Properties predicted by machine learning for real and hypothetical materials (not calculations):

Task: estimate the ML-r2SCAN result for the (001) surface of monoclinic Al4 Ga2 O12 Sc1 Y1 (space group No. 15) (from the bulk band edges).
Answer: ionisation energy 7.0 eV